Calculated results with some random noise added

When the P_Ge-P_Si complex in SiGe, ordered as zinc blende (the real alloy is random) is calculated with approximate HSE06 (remark: P_Ge–P_Si(+2) can rearrange into a lower defect; P_Ge–P_Si can rearrange into a lower defect), the transition level above valence band (+2/+1) is 0.14 eV.
When a complex of Al on the Ge site and a F atom occupying an O site in quartz-type GeO2 is calculated with approximate HSE06, the binding energy of the pair in charge state +1 is 0.35 eV.
When the N_Ge-Sn_Ge complex in diamond-cubic Ge in Fd-3m is calculated with approximate HSE06, the complex binding energy with E_F at mid-gap is 0.85 eV.
When Cr migration by the interstitial mechanism in SrTiO3 in I4/mcm (tetragonal, charge +2, unpaired electrons: 4) is calculated with approximate HSE06 (remark: The search reached its limit of time before it had tried every likely hop, so a lower path is likelier than usual; The lowest form's or the saddle's largest moves, in the smaller cell and then in HSE06, add up to over 0.8 Å, so HSE06's value is less sure), the hopping barrier for long-range diffusion (in all three dimensions) is 1.9 eV.